Predictions of a model fitted to DFT for known or invented materials (not calculations).

Task: estimate the ML-r2SCAN result for a neutral Sb vacancy (V_Sb) in Cu1 Sb1 Sc1 (P-6m2, No. 187) (antimony-rich environment).
Answer: formation energy 2.94 eV

Q: What does ML-r2SCAN+rVV10 give for cubic ZnSe(100) on cubic Ca3SnO(110) (remark: this method failed a lab check)?
A: The work of separation is 1.33 J/m².